Estimated by a model fitted to DFT

alpha-Al2O3 in No. 167, F_O-Re_Al complex; surrogate HSE (remark: shallow levels aren't counted); (3+/2+) level relative to the valence band maximum: 2.4 eV
ferroelectric orthorhombic HfO2, Mo_Hf-Zr_Hf complex; ML-HSE (remark: shallow levels aren't counted); (2-/3-) level relative to the valence band maximum: 5.19 eV
HfZrO4 in No. 7, C_Hf-W_Hf complex, atomically ordered alloy; surrogate HSE (remark: shallow levels aren't counted); (2-/3-) level relative to the valence band maximum: 4.82 eV
wurtzite GaN in No. 186, Si_Ga-V_Ga complex; ML-HSE (remark: shallow levels aren't counted); (+/0) level relative to the valence band maximum: 0.96 eV